Neural-network predictions for possibly hypothetical materials (not simulated directly):

Crystal	Method	Remark	Formation energy [eV/atom]
glassy Nb₂O₅–Bi₂O₃–TiO₂ (39.5 mol% Nb₂O₅, 21.8 mol% Bi₂O₃, 38.7 mol% TiO₂)	ML-r2SCAN+rVV10	a learned potential made the glass	-2.6
amorphous Si65B25Ba10 oxide	ML-r2SCAN+rVV10	a learned potential made the glass	-2.9